Rough figures, taken from calculations and perturbed at random

According to approximate HSE, Al on Si's site next to interstitial K in alpha-quartz SiO2 (P3221) has a pair binding energy (Al_{Si}^{0} + K_{i}^{+} -> (Al_{Si}-K_{i})^{+}, energy cost of separating the pair) of 0.32 eV.

At the approximate HSE level, the (Zn_{Al} + C_{Al}) complex in sapphire (Al2O3) shows a pair binding energy (C_{Al}^{-} + Zn_{Al}^{-} -> (C_{Al}-Zn_{Al})^{2-}, energy cost of separating the pair) of 0.32 eV.